A fitted model's guesses for possibly hypothetical materials (not simulated directly)

amorphous P77Cu15La8 oxynitride with 26% N by ML-r2SCAN with HSE06's shift (remark: a learned potential made the glass; this method failed a lab check) -> estimated band gap energy by the Tauc method 4.83 eV
amorphous Ga5Sb47Te48 by ML-r2SCAN with HSE06's shift (remark: a learned potential made the glass; this method failed a lab check) -> estimated band gap energy by the Tauc method 0.50 eV
amorphous Al0.62Sc0.38O1.265N0.156 by ML-r2SCAN with HSE06's shift (remark: a learned potential made the glass; this method failed a lab check) -> estimated band gap energy by the Tauc method 4.89 eV
amorphous (TeO2)0.571(Al2O3)0.229(Y2O3)0.2 by ML-r2SCAN with HSE06's shift (remark: a learned potential made the glass; this method failed a lab check) -> estimated band gap energy by the Tauc method 4.01 eV
amorphous Ga19As52Sb29 by ML-r2SCAN with HSE06's shift (remark: a learned potential made the glass; this method failed a lab check) -> estimated band gap energy by the Tauc method 0.58 eV
amorphous (In2O3)0.667(SiO2)0.183(GeO2)0.15 by ML-r2SCAN with HSE06's shift (remark: a learned potential made the glass; this method failed a lab check) -> estimated band gap energy by the Tauc method 2.44 eV
amorphous (Al2O3)0.5(SiO2)0.438(B2O3)0.062 by ML-r2SCAN with HSE06's shift (remark: a learned potential made the glass; this method failed a lab check) -> estimated band gap energy by the Tauc method 6.11 eV
amorphous (GeO2)0.96(ZnO)0.04 by ML-r2SCAN with HSE06's shift (remark: a learned potential made the glass; this method failed a lab check) -> estimated band gap energy by the Tauc method 4.74 eV
amorphous (SiO2)0.553(P2O5)0.176(ZrO2)0.271 by ML-r2SCAN with HSE06's shift (remark: a learned potential made the glass; this method failed a lab check) -> estimated band gap energy by the Tauc method 5.97 eV
amorphous Ta63Al25Zr12 oxide by ML-r2SCAN with HSE06's shift (remark: a learned potential made the glass; this method failed a lab check) -> estimated band gap energy by the Tauc method 4.80 eV
amorphous (SiO2)0.695(B2O3)0.22(TeO2)0.085 by ML-r2SCAN with HSE06's shift (remark: a learned potential made the glass; this method failed a lab check) -> estimated band gap energy by the Tauc method 5.58 eV
amorphous Si0.63Sr0.19Ca0.18O0.233N0.931 by ML-r2SCAN with HSE06's shift (remark: a learned potential made the glass; this method failed a lab check) -> estimated band gap energy by the Tauc method 4.19 eV